Output of a DFT surrogate for possibly hypothetical materials (not calculations).

Task: estimate the ML-DD-RSH-CAM result for a Zn-on-Te antisite (ZnTe) in MgZnTe2 (magnesium zinc telluride) (space group Pmc21) (remark: further charges may be stable).
Answer: transition level above valence band (+1/0) 1.61 eV

Q: What does ML-hybrid DFT (HSE06) give for a Mg atom occupying a Cu lattice site (MgCu) in CuC2N3 (space group Cmcm) (remark: further charges may be stable)?
A: The transition level above valence band (+1/0) is 3.08 eV.